Predictions of a model fitted to DFT:

1. Al$_{2}$InCo$_{2}$ [P6$_{3}$/mmc]: ML-r2SCAN meta-GGA free-carrier plasma frequency 3.55 eV